Output of a DFT surrogate for real and hypothetical materials

[an ML model of a dielectric-dependent hybrid with spin–orbit coupling] AgNbO3/Sr0.5Pb0.5Sn0.75Ge0.25O3 heterojunction, pseudomorphic on Ba0.5Pb0.5Zr0.5Ti0.5O3(001) (remark: this method failed a lab check): hole barrier from the first layer into the second = 0.28 eV
[an ML model of a dielectric-dependent hybrid with spin–orbit coupling] Ca0.5Pb0.5GeO3/LaScO3 heterojunction, pseudomorphic on LaScO3(001) (remark: this method failed a lab check): hole barrier from the first layer into the second = 0.86 eV
[an ML model of a dielectric-dependent hybrid with spin–orbit coupling] Ba0.5Sr0.5Zr0.25Ge0.75O3/PbHf0.25Sn0.75O3 heterojunction, pseudomorphic on NaTa0.25Nb0.75O3(001) (remark: this method failed a lab check): hole barrier from the first layer into the second = -0.72 eV
[an ML model of a dielectric-dependent hybrid with spin–orbit coupling] β-Al0.5In0.5GaO3/β-Al0.25In0.25Ga1.5O3 on β-In0.25Ga1.75O3(001) (remark: this method failed a lab check): hole barrier from the first layer into the second = 0.15 eV
[an ML model of a dielectric-dependent hybrid with spin–orbit coupling] KNbO3/SrHfO3 heterojunction, pseudomorphic on SrHfO3(001) (remark: this method failed a lab check): hole barrier from the first layer into the second = 0.74 eV
[an ML model of a dielectric-dependent hybrid with spin–orbit coupling] K0.5Ag0.5Ta0.5Nb0.5O3/KNbO3 heterojunction, pseudomorphic on SrTiO3(001) (remark: this method failed a lab check): hole barrier from the first layer into the second = 0.39 eV
[an ML model of a dielectric-dependent hybrid with spin–orbit coupling] CaSnO3/PbTi0.25Ge0.75O3 heterojunction, pseudomorphic on LaAl0.75Ga0.25O3(001) (remark: this method failed a lab check): hole barrier from the first layer into the second = -1.74 eV
[an ML model of a dielectric-dependent hybrid with spin–orbit coupling] β-Al0.5In0.25Ga1.25O3/β-Al0.5Ga1.5O3 on β-Al0.25Ga1.75O3(−201) (remark: this method failed a lab check): hole barrier from the first layer into the second = 0.19 eV
[an ML model of a dielectric-dependent hybrid with spin–orbit coupling] PbTiO3/SrZr0.5Sn0.5O3 heterojunction, pseudomorphic on NdGaO3(001) (remark: this method failed a lab check): hole barrier from the first layer into the second = 1.83 eV
[an ML model of a dielectric-dependent hybrid with spin–orbit coupling] KNb0.25Sb0.75O3/K0.5Na0.5SbO3 heterojunction, pseudomorphic on CaHfO3(001) (remark: this method failed a lab check): hole barrier from the first layer into the second = 0.10 eV
[an ML model of a dielectric-dependent hybrid with spin–orbit coupling] Ca0.5Pb0.5Zr0.5Ge0.5O3/AgTa0.5Sb0.5O3 heterojunction, pseudomorphic on LaAl0.5Sc0.5O3(001) (remark: this method failed a lab check): hole barrier from the first layer into the second = 0.73 eV
[an ML model of a dielectric-dependent hybrid with spin–orbit coupling] BaSn0.25Ti0.75O3/SrHfO3 heterojunction, pseudomorphic on PrScO3(001) (remark: this method failed a lab check): hole barrier from the first layer into the second = 0.55 eV
[an ML model of a dielectric-dependent hybrid with spin–orbit coupling] β-Al0.5Ga1.5O3/β-Al1.5In0.5O3 heterojunction, pseudomorphic on β-Al1.25In0.25Ga0.5O3(010) (remark: this method failed a lab check): hole barrier from the first layer into the second = 0.31 eV
[an ML model of a dielectric-dependent hybrid with spin–orbit coupling] Ba0.5Sr0.5HfO3/La0.5Y0.5LuO3 heterojunction, pseudomorphic on SrSnO3(001) (remark: this method failed a lab check): hole barrier from the first layer into the second = -0.97 eV
[an ML model of a dielectric-dependent hybrid with spin–orbit coupling] LaGa0.75Sc0.25O3/La0.5Bi0.5AlO3 heterojunction, pseudomorphic on K0.5Ag0.5Nb0.75Sb0.25O3(001) (remark: this method failed a lab check): hole barrier from the first layer into the second = -0.22 eV
[an ML model of a dielectric-dependent hybrid with spin–orbit coupling] β-AlGaO3/β-Al0.5In0.5GaO3 on β-Al0.75Ga1.25O3(010) (remark: this method failed a lab check): hole barrier from the first layer into the second = -0.29 eV